Learned estimates of DFT results for materials that may not exist (not calculations)

[ML-r²SCAN] Mg3Ag5In (P63/mcm): plasma frequency = 6.16 eV
[ML-r²SCAN] Ti2CuMo3 (Cm, No. 8): plasma frequency = 3.97 eV